Values estimated by a neural network.

zirconium nitride chloride monolayer supported on tantalum (110) | ML-r2SCAN+rVV10 | unrelaxed work of separation: 0.6 J/m²
amorphous In65Sn17Ge10Zn8 oxide | ML-r2SCAN+rVV10 (remark: a learned potential made the glass) | formation energy: -1.8 eV/atom
BaSn3Te4 (Cmmm), Ba and Sn on each other's sites, charge: 0 | ML-r2SCAN+rVV10 | energy to exchange two nearby atoms: -0.1 eV
Cs<sub>2</sub>B<sub>2</sub>SeS<sub>3</sub> (C2), substitutional bromine impurity at the selenium site | ML-HSE06 hybrid DFT (remark: further charges may be stable) | transition level above valence band (+1/0): 2.4 eV
GaGeAsSe glass (atomic ratio Ga:Ge:As:Se = 25:6:20:49) | ML-r2SCAN with HSE06's shift (remark: a learned potential made the glass; this method failed a lab check) | predicted Tauc gap: 1.4 eV
LiEuO<sub>2</sub> (P2<sub>1</sub>/c), oxygen vacancy | ML-DD-RSH-CAM (remark: further charges may be stable) | transition level above valence band (+1/0): 3.9 eV
Ag4Sn (I4/m) | ML-HSE06 hybrid DFT | predicted band gap: 0.0 eV
Ti<sub>22.3</sub>Ba<sub>9.5</sub>W<sub>3.5</sub>O<sub>64.7</sub> glass | ML-r2SCAN+rVV10 (remark: a learned potential made the glass) | formation energy: -3.3 eV/atom